Estimated by a model fitted to DFT

compound	method	remark	result
YPd3(100) [Pm-3m]/CdS(110) [F-43m] stack	surrogate r2SCAN+rVV10	this method failed a lab check: work of separation	work per unit area to separate the interface into two free surfaces 1.8 J/m²
TaC(100) [Fm-3m]/Sr3Ti2O7(001) [I4/mmm] stack	surrogate r2SCAN+rVV10	this method failed a lab check: work of separation	work per unit area to separate the interface into two free surfaces 1 J/m²
Fm-3m Pd(110) on I4/mmm NbPd3(001)	surrogate r2SCAN+rVV10	-	work per unit area to separate the interface into two free surfaces 4.7 J/m²
Ba3As2O8(0001) [R-3m]/HfZrO4(102) [P21] [ferroelectric hafnia (210)] stack	surrogate r2SCAN+rVV10	-	work per unit area to separate the interface into two free surfaces 0.8 J/m²
WSi2(001) [I4/mmm]/LaZn(100) [Pm-3m] stack	surrogate r2SCAN+rVV10	-	work per unit area to separate the interface into two free surfaces 3.3 J/m²
Tl(0001) deposited on Li3PO4(010) (lithiophosphate structure)	surrogate r2SCAN+rVV10	this method failed a lab check: a work of adhesion's change between two substrates	reversible work per unit area to separate the interface into two free surfaces 0.4 J/m²
Ni(100) [Fm-3m]/Si(110) [Fd-3m] stack	surrogate r2SCAN+rVV10	this method failed a lab check: work of separation	work per unit area to separate the interface into two free surfaces 4.4 J/m²
Ce(001) deposited on Na2O(111) (antifluorite structure)	surrogate r2SCAN+rVV10	this method failed a lab check: a work of adhesion's change between two substrates	reversible work per unit area to separate the interface into two free surfaces 0.9 J/m²
Ir(111) [Fm-3m]/Ta3Al2C(110) [P4132] stack	surrogate r2SCAN+rVV10	-	work per unit area to separate the interface into two free surfaces 5.5 J/m²
LaPb3(110) [Pm-3m]/LaOF(101) [P4/nmm] stack	surrogate r2SCAN+rVV10	this method failed a lab check: work of separation	work per unit area to separate the interface into two free surfaces 0.9 J/m²
Pb2OClF(010) [Cmme]/RuSe2(100) [Pa-3] stack	surrogate r2SCAN+rVV10	-	work per unit area to separate the interface into two free surfaces 0.7 J/m²
P63/mmc Ti2GaN(0001) on Cmcm La3TaO7(110)	surrogate r2SCAN+rVV10	this method failed a lab check: work of separation	work per unit area to separate the interface into two free surfaces 1.7 J/m²
In(101) [I4/mmm]/NiSi2(111) [Fm-3m] stack	surrogate r2SCAN+rVV10	-	work per unit area to separate the interface into two free surfaces 1.3 J/m²
Ni3Se2(10-11) [R32]/KSnAs(10-10) [P63mc] stack	surrogate r2SCAN+rVV10	this method failed a lab check: work of separation	work per unit area to separate the interface into two free surfaces 0.7 J/m²
YSe(100) [Fm-3m]/NdSF(001) [P4/nmm] stack	surrogate r2SCAN+rVV10	this method failed a lab check: work of separation	work per unit area to separate the interface into two free surfaces 1.5 J/m²
FeAl6(001) [Cmcm]/Ba2TiO4(001) [P21/c] stack	surrogate r2SCAN+rVV10	this method failed a lab check: work of separation	work per unit area to separate the interface into two free surfaces 1.5 J/m²